Estimated by a model fitted to DFT

ML-predicted r²SCAN+rVV10 predicts that Hf(10-10) [P63/mmc]/CdBr2(0001) [P63mc] [4H polytype] (remark: this method failed a lab check: work of separation) has a work of separation of 0.75 J/m².
ML-predicted r²SCAN+rVV10 gives Ho(0001) [P63/mmc]/YCu5(10-10) [P6/mmm] a work of separation of 3.2 J/m².
ML-predicted r²SCAN+rVV10 predicts that Pb(001) on top of TaN-terminated TaN(0001) (ε-TaN structure) (remark: this method has passed no lab check, and failed one on pairs that react) has a work of separation of 1.05 J/m².
ML-predicted r²SCAN+rVV10 gives Pm-3n Mo3Si(100) on P63/mcm Sc5Si3(10-10) a work of separation of 3.56 J/m².
ML-predicted r²SCAN+rVV10 predicts that GaGeTe(0001) [R-3m]/TiO2(101) [I41/amd] has a work of separation of 0.32 J/m².
ML-predicted r²SCAN+rVV10 predicts that CoSn2(101) [I4/mcm]/Nb(111) [Im-3m] has a work of separation of 3.23 J/m².
ML-predicted r²SCAN+rVV10 predicts that Rb2TeCl6(111) [Fm-3m]/PtS(100) [P42/mmc] has a work of separation of 0.66 J/m².
ML-predicted r²SCAN+rVV10 gives LaB6(111) [Pm-3m]/As2Te3(100) [C2/m] (remark: this method failed a lab check: work of separation) a work of separation of 0.45 J/m².
ML-predicted r²SCAN+rVV10 predicts that Fm-3m HoS(100) on Pm-3m AuZn(100) has a work of separation of 1.74 J/m².
ML-predicted r²SCAN+rVV10 gives HfC(100) [Fm-3m]/Ag(111) [Fm-3m] a work of separation of 1.61 J/m².
ML-predicted r²SCAN+rVV10 predicts that LaOBr(001) [P4/nmm]/Ba2PCl(10-14) [R-3m] has a work of separation of 0.34 J/m².
ML-predicted r²SCAN+rVV10 predicts that Pm-3m TmAu(100) on Pm-3m YbHg(111) has a work of separation of 2.29 J/m².
ML-predicted r²SCAN+rVV10 predicts that Ba(110) on top of MgWO4(−111) (wolframite structure) (remark: this method failed a lab check: a work of adhesion's change between two substrates) has a work of separation of 1.33 J/m².
ML-predicted r²SCAN+rVV10 gives YAg(111) [Pm-3m]/Ti3AlC2(0001) [P63/mmc] a work of separation of 2.96 J/m².
ML-predicted r²SCAN+rVV10 gives ZrN(100) [Fm-3m]/YPt3(100) [Pm-3m] a work of separation of 3.42 J/m².
ML-predicted r²SCAN+rVV10 predicts that Na2O(110) [Fm-3m]/LaAlO3(10-14) [R-3c] has a work of separation of 1.24 J/m².
ML-predicted r²SCAN+rVV10 gives W(110) [Im-3m]/Mo(100) [Im-3m] a work of separation of 5.71 J/m².
ML-predicted r²SCAN+rVV10 predicts that P4/nmm ZrS(001) on P2/c InNbO4(110) (remark: this method failed a lab check: work of separation) has a work of separation of 1.16 J/m².
ML-predicted r²SCAN+rVV10 gives Pd5B2(201) [C2/c]/CaAg(010) [Cmcm] a work of separation of 2.5 J/m².
ML-predicted r²SCAN+rVV10 gives Po(100) [Pm-3m]/NbAu2(10-11) [P6/mmm] a work of separation of 1.51 J/m².
ML-predicted r²SCAN+rVV10 predicts that BaAg5(10-10) [P6/mmm]/CdSnAs2(110) [I-42d] (remark: this method failed a lab check: work of separation) has a work of separation of 1.59 J/m².
ML-predicted r²SCAN+rVV10 gives LaSn3(110) [Pm-3m]/PrH2(111) [Fm-3m] a work of separation of 1.32 J/m².
ML-predicted r²SCAN+rVV10 predicts that I41/amd Sn(100) on P21/c MoO2(100) has a work of separation of 0.79 J/m².
ML-predicted r²SCAN+rVV10 gives P-6m2 ZrTe(10-11) on Fm-3m K2Pt(110) (remark: this method failed a lab check: work of separation) a work of separation of 1.62 J/m².
ML-predicted r²SCAN+rVV10 gives P-3m1 Ta2C(10-10) on Pm-3m FeNi3(100) a work of separation of 5.7 J/m².
ML-predicted r²SCAN+rVV10 gives Pt2Ge3(201) [Pnma]/LaSn3(100) [Pm-3m] a work of separation of 1.95 J/m².
ML-predicted r²SCAN+rVV10 gives Ca(111) [Fm-3m]/K(111) [Im-3m] a work of separation of 0.49 J/m².
ML-predicted r²SCAN+rVV10 gives CuZn(110) on top of KBr(001) (rock salt structure) (remark: this method failed a lab check: a work of adhesion's change between two substrates) a work of separation of 0.36 J/m².
ML-predicted r²SCAN+rVV10 predicts that FeAs2(010) [Pnnm]/CuBSe2(101) [I-42d] has a work of separation of 0.72 J/m².
ML-predicted r²SCAN+rVV10 gives Pm-3m YbIn(100) on P-3m1 HfS2(0001) (remark: this method failed a lab check: work of separation) a work of separation of 1.62 J/m².
ML-predicted r²SCAN+rVV10 gives VH2(110) [Fm-3m]/Al5C3N(0001) [P63/mmc] (remark: this method failed a lab check: work of separation) a work of separation of 1.96 J/m².
ML-predicted r²SCAN+rVV10 predicts that Rh(111) on top of BeO(10−10) (wurtzite structure) (remark: this method failed a lab check: a work of adhesion's change between two substrates) has a work of separation of 0.95 J/m².